Within ML-r2SCAN+rVV10, Mg35Si2Se31S7 (space group Pna21) (at 300 K) is found to have a coherence contribution to lattice thermal conductivity in percent of 5.8.

LaYSc<sub>4</sub>O<sub>9</sub> (space group C2/c) (calculated at 300 K) was studied in ML-r2SCAN+U, where its coherence contribution to lattice thermal conductivity in percent equals 19.0.

AgInSeTe (space group Cc) (calculated at 300 K) was studied in ML-r2SCAN+rVV10, where its coherence contribution to lattice thermal conductivity in percent equals 13.5.

Within ML-r2SCAN+U, Al<sub>4</sub>Zn<sub>2</sub>FePt<sub>3</sub>O<sub>15</sub> (space group R-3) (calculated at 300 K) is found to have a coherence contribution to lattice thermal conductivity in percent of 3.9.

Within ML-r2SCAN, CsLiNbOF<sub>5</sub> (space group Pna2<sub>1</sub>) (calculated at 300 K) is found to have a coherence contribution to lattice thermal conductivity in percent of 43.8.

CoRh3O6 (space group C2/m) (at 300 K) was studied in ML-r2SCAN+U, where its coherence contribution to lattice thermal conductivity in percent equals 0.9.

Within ML-r2SCAN+U, Mg<sub>4</sub>Si<sub>2</sub>Ni<sub>2</sub>IrO<sub>12</sub> (space group P6<sub>3</sub>mc) (calculated at 300 K) is found to have a coherence contribution to lattice thermal conductivity in percent of 6.4.

Within ML-r2SCAN, Sr<sub>2</sub>Cu(BO<sub>3</sub>)<sub>2</sub> (space group R3) (calculated at 300 K) is found to have a coherence contribution to lattice thermal conductivity in percent of 15.8.

Na2ZrGe2O7 (space group P-1) (at 300 K) was studied in ML-r2SCAN, where its coherence contribution to lattice thermal conductivity in percent equals 33.7.

RhGaO<sub>3</sub> (space group P6<sub>3</sub>cm) (calculated at 300 K) was studied in ML-r2SCAN, where its coherence contribution to lattice thermal conductivity in percent equals 1.0.

Within ML-r2SCAN+rVV10, ZnMnTeS (space group R3m) (at 300 K) is found to have a coherence contribution to lattice thermal conductivity in percent of 0.5.

Within ML-r2SCAN, CdAsCa (space group I212121) (at 300 K) is found to have a coherence contribution to lattice thermal conductivity in percent of 8.3.

Within ML-r2SCAN+U, Sr<sub>3</sub>Hf<sub>3</sub>Mg<sub>6</sub>MnO<sub>17</sub> (space group P4<sub>2</sub>) (calculated at 300 K) is found to have a coherence contribution to lattice thermal conductivity in percent of 18.7.

LiMnSc4S8 (space group Cm) (at 300 K) was studied in ML-r2SCAN, where its coherence contribution to lattice thermal conductivity in percent equals 8.4.

Ba<sub>2</sub>CuO<sub>2</sub>S (space group P4/mmm) (calculated at 300 K) was studied in ML-r2SCAN, where its coherence contribution to lattice thermal conductivity in percent equals 3.9.

Al13Gd3O24 (space group C2) (at 300 K) was studied in ML-r2SCAN, where its coherence contribution to lattice thermal conductivity in percent equals 13.0.